Surrogate-model predictions

Compound; Space group; System; Functional; Remark; Result
HfZrO4; Pc; Cu_Hf-F_O complex, an ordered alloy; surrogate HSE06; shallow levels aren't counted; thermodynamic charge transition level (+1/0) from the valence band 0.75 eV
cubic Y2O3; -; barium replacing an yttrium atom next to germanium at an yttrium site; ML-predicted HSE06; shallow levels aren't counted; +2/+1 thermodynamic level (from VBM) 0.49 eV
ferroelectric orthorhombic HfO2; -; C_Hf-Fe_Hf complex; ML-HSE06; -; energy gain upon C_Hf(-2) + Fe_Hf(-2) → C_Hf–Fe_Hf(-4) 0.07 eV
zinc-blende SiGe; -; In_Ge-P_Ge complex, an ordered alloy; ML-predicted HSE06; -; E_B (neutral) 1.5 eV
ZnTe; F-43m; Ta atom at an interstitial site carrying total charge +1, zinc-blende; estimated HSE06; -; migration enthalpy 1.3 eV
zinc-blende ZnS; -; F atom at an interstitial site next to interstitial Na; ML-HSE06; -; complex binding energy for total charge +1 0.27 eV
AlAs; -; B on the Al site paired with a Al vacancy, q = -3, zinc-blende; surrogate r2SCAN; -; migration barrier 2.25 eV
monoclinic ZrO2; P21/c; Sn-on-Zr substitution next to Ca at a site normally held by Zr; ML-predicted HSE06; -; fixed-charge binding energy for Ca_Zr(-2) + Sn_Zr(0) → Ca_Zr–Sn_Zr(-2) 0.16 eV
C; Fd-3m; N on C's site next to interstitial O; surrogate HSE06; -; binding energy with pair and constituents neutral 2.02 eV
diamond cubic Si; -; nearest-neighbour pair of In on the Si sublattice and Pd substituting for Si; estimated HSE06; -; binding energy associated with In_Si(-1) + Pd_Si(+1) → In_Si–Pd_Si(0) 0.99 eV
fluorite CaF2; -; Sb atom at an interstitial site, q = +3; ML-estimated r2SCAN; -; activation energy for migration 2.11 eV
wurtzite ZnO; -; Sc_Zn-Cr_i pair; ML-HSE06; shallow levels aren't counted; E_C − ε(+4/+3) 2.43 eV
4H-SiC; P63mc; Pt_C substitution paired with antimony replacing a carbon atom; estimated HSE06; -; binding energy with the Fermi level at mid-gap 0.28 eV
wurtzite GaN; -; Fe_Ga + V_Ga complex [-2]; estimated HSE06; -; diffusion barrier 2.25 eV
α-quartz SiO2; P3221; one Re atom in place of a host Si atom and Cu at an interstitial site side by side; ML-estimated HSE06; -; binding energy (positive if they attract) (Fermi level at the valence band's top) -3.09 eV
wurtzite AlN; -; one K atom in place of a host Al atom and Ca substituting for Al side by side; surrogate HSE06; -; binding energy (positive if they attract) (Ca_Al(0) + K_Al(0) → Ca_Al–K_Al(0)) 0.84 eV
TiC; Fm-3m; As_Ti–V_Ti pair, rock-salt; surrogate r2SCAN; -; migration barrier 4.48 eV
germanium; -; Lu atom at an interstitial site in charge state +1; ML-estimated r2SCAN; -; hopping barrier for long-range diffusion 1.48 eV
zinc-blende InP; -; F on P's site next to O on P's site; ML-estimated HSE06; shallow levels aren't counted; transition level above valence band (+2/+1) 0.58 eV
hafnon (HfSiO4); -; complex of the Na-on-Si substitution and substitutional Y on the Si site at nearest-neighbour separation; surrogate HSE06; -; pair binding energy at total charge +1 1.07 eV
bixbyite In2O3; -; mobile interstitial Ru, q = +1; estimated HSE06; -; migration enthalpy 1.63 eV
zinc-blende GaP; F-43m; empty P lattice site directly beside an interstitial Cl atom; estimated HSE06; -; binding energy (positive if they attract) (Fermi level at the conduction band's bottom) 1.13 eV
zircon (ZrSiO4); -; Al on Zr's site next to Mg on Si's site; ML-HSE06; shallow levels aren't counted; location of ε(-1/-2) above the valence band edge 2.06 eV
2H-MoS2; P63/mmc; Si on Mo's site next to Ta on Mo's site; ML-estimated HSE06; -; complex binding energy for total charge -1 0.02 eV